Surrogate-model predictions

1. bulk 2H-tungsten diselenide, In hopping between interstitial positions, q = +1: ML-predicted r²SCAN migration barrier 1.51 eV